Compound & Functional & Remark & Conduction band discontinuity ΔE$_{c}$ (positive if higher in the second layer) [eV] \\
\hline
InAsP (18.75% P)/In$_{0.625}$Al$_{0.0625}$Ga$_{0.3125}$As$_{0.75}$Sb$_{0.25}$ interface, strained to GaAs$_{0.25}$Sb$_{0.75}$ (001) & ML-HSE06 with spin–orbit coupling & this method failed a lab check & 0.13 \\
HgZnS (37.5% Hg)/Ge interface, strained to Si$_{0.25}$Ge$_{0.75}$ (001) & ML-HSE06 with spin–orbit coupling & this method failed a lab check & 0.47 \\
AlGaAs (62.5% Al)/In$_{0.375}$Ga$_{0.625}$As$_{0.125}$P$_{0.875}$ interface, strained to ZnSe (001) & ML-HSE06 with spin–orbit coupling & this method failed a lab check & -0.15 \\
GaSb/In$_{0.1875}$Al$_{0.8125}$As$_{0.4375}$Sb$_{0.5625}$ interface, strained to In$_{0.8125}$Al$_{0.1875}$As (001) & ML-HSE06 with spin–orbit coupling & this method failed a lab check & 0.19 \\
AlGaSb (6.25% Al)/In$_{0.25}$Al$_{0.75}$As$_{0.5}$Sb$_{0.5}$ interface, strained to In$_{0.625}$Al$_{0.375}$As (001) & ML-HSE06 with spin–orbit coupling & this method failed a lab check & 0.10 \\
ZnSeTe (6.25% Te)/SiGe (68.75% Ge) interface, strained to Ge (001) & ML-HSE06 with spin–orbit coupling & this method failed a lab check & -0.10 \\
InGaP (93.75% In)/AlGaAs (68.75% Al) interface, strained to GaAs (001) & ML-HSE06 with spin–orbit coupling & this method failed a lab check & 0.46 \\
Zn0.25Mg0.75S/ZnS0.625Se0.375 on GaAs(110) & ML-HSE06 with spin–orbit coupling & this method failed a lab check & -0.45 \\
InAlSb (68.75% In)/GaSb interface, strained to GaSb (001) & ML-HSE06 with spin–orbit coupling & this method failed a lab check & -0.19 \\
InP/AlAs0.875P0.125 on GaP0.375Sb0.625(001) & ML-HSE06 with spin–orbit coupling & this method failed a lab check & 0.26 \\
GaAsP (50% P)/GaSb interface, strained to GaP (001) & ML-HSE06 with spin–orbit coupling & this method failed a lab check & -0.42 \\
Hg$_{0.3125}$Zn$_{0.4375}$Cd$_{0.25}$S/Al$_{0.375}$Ga$_{0.625}$P$_{0.5}$Sb$_{0.5}$ interface, strained to Si (001) & ML-HSE06 with spin–orbit coupling & this method failed a lab check & 0.67 \\
InAlAs (43.75% In)/GaAsSb (68.75% Sb) interface, strained to Al$_{0.75}$Ga$_{0.25}$Sb (001) & ML-HSE06 with spin–orbit coupling & this method failed a lab check & -0.12 \\
GaAs0.9375P0.0625/Hg0.125Zn0.875S on GaAs(001) & ML-HSE06 with spin–orbit coupling & this method failed a lab check & -0.11 \\
Si0.875Ge0.0625Sn0.0625/Ge on Ge(001) & ML-HSE06 with spin–orbit coupling & this method failed a lab check & 0.59 \\
Zn$_{0.75}$Cd$_{0.25}$Se$_{0.6875}$Te$_{0.3125}$/GaAs interface, strained to InP (001) & ML-HSE06 with spin–orbit coupling & this method failed a lab check & -0.28 \\